Approximate values from a learned model (not calculations):

La₅IrZn₄ (P4/mmm, no. 123) by ML-DFT-r2SCAN => atomization energy per atom 3.66 eV atom⁻¹